Surrogate-model predictions

surrogate HSE06 run on ZnTe (space group F-43m), Al_Zn-Zr_Zn pair finished: binding energy (positive if they attract) (between neutral defects) = 0.16 eV
surrogate HSE06 run on cuprite (Cu2O), Na occupying one Cu site and substitutional As on the Cu site side by side (remark: shallow levels aren't counted) finished: thermodynamic +2/+1 level above the valence band = 0.53 eV
surrogate HSE06 run on bixbyite In2O3, complex of As replacing an O atom and interstitial F finished: stabilization energy of the pair in As_O(-1) + F_i(-1) → As_O–F_i(-2) = -0.04 eV
surrogate HSE06 run on α-quartz SiO2 (space group P3221), Ca on Si's site next to a vacancy of Si finished: fixed-charge binding energy for Ca_Si(0) + v_Si(0) → Ca_Si–v_Si(0) = 4.19 eV
ML-predicted HSE06 run on zinc-blende CdTe, bromine on the tellurium site paired with fluorine replacing a tellurium atom (remark: shallow levels aren't counted) finished: E(+2/0) − E_VBM = 1.17 eV
ML-predicted HSE06 run on Si (space group Fd-3m), Bi_Si with a neighbouring V_Si with charge -2, diamond-cubic finished: migration barrier = 1.77 eV
ML-predicted HSE06 run on h-BN, nearest-neighbor pair of a hydrogen interstitial and lithium on the boron site finished: binding energy, neutral complex from neutral partners = 5.47 eV
ML-predicted HSE06 run on rock-salt MgO, Sr on Mg's site next to interstitial C (remark: shallow levels aren't counted) finished: transition level above valence band (-1/-2) = 5.26 eV